Q: What does ML-r2SCAN and r2SCAN+rVV10 give for Ba2CdAs2 (Cmc21)?
A: The high-frequency dielectric constant is 9.4.

Task: estimate the ML-HSE06 with spin–orbit coupling result for GaAs1−xSbx (x = 0.4375)/InxAl1−xP (x = 0.625), (001) orientation, at the in-plane lattice constant of GaAs (remark: this method failed a lab check).
Answer: valence band offset of the first layer with respect to the second layer 1.20 eV

Q: What does ML-r2SCAN+rVV10 give for amorphous Ge0.45Te0.46S0.09 (remark: a learned potential made the glass)?
A: The Young's modulus is 27.6 GPa.

Q: What does ML-DFT-r2SCAN give for PbMnCs4F12 (P-3m1)?
A: The enthalpy of formation is -2.83 eV atom⁻¹.